- glassy (MgO)$_{0.78}$(SrO)$_{0.22}$: ML-r2SCAN meta-GGA (remark: a learned potential made the glass) static dielectric constant ε$_{0}$ 11.1
- LiBaB$_{9}$O$_{15}$ [R3c]: ML-r2SCAN meta-GGA shear modulus of elasticity 21.9 GPa